Note: every value here is a machine-learned estimate of the named method's result; none was calculated or measured. Some random noise has been added.

Modelling an extra W atom between lattice sites attached to the Mg4V complex in Si (remark: all defects neutral) with ML-predicted HSE06, one finds that the interstitial-to-cluster binding energy is about 2.3 eV.
The value we adopt for the ML-predicted HSE06 Eb (neutral pair from neutral constituents, energy cost of separating the pair) of a pair made of an In substitutional on Ge and a Ni substitutional on Ge (In_Ge–Ni_Ge) in zinc-blende SiGe (chemically ordered alloy) is 0.4 eV.
The pairing energy for neutral pair from neutral constituents (positive = bound) that ML-predicted HSE06 assigns to B on Si's site next to Hf on Ge's site in zinc-blende SiGe (F-43m, an ordered alloy) is about 0.69 eV.
The short answer is that the ML-predicted HSE06 trap binding energy (last interstitial only, all species neutral, positive if trapped) for the Hf interstitial held at a vacancy decorated with four S on adjacent substitutional sites in diamond cubic Si (Fd-3m) is about 1.8 eV.
